Learned estimates of DFT results

We ran an ML model of a dielectric-dependent hybrid + SOC on CaSn0.5Ti0.5O3/SrGeO3 on SrTiO3(001) (remark: this method failed a lab check) and found that its conduction band lineup (SrGeO3 measured from CaSn0.5Ti0.5O3) is -2.66 eV.